# A fitted model's guesses for possibly hypothetical materials (not simulated directly)

LaAs$_2$ [P2$_1$/c, monoclinic], substitutional C impurity at the As site by ML-hybrid DFT (HSE06) (remark: further charges may be stable) => acceptor ionization energy (-1/0) 0.18 eV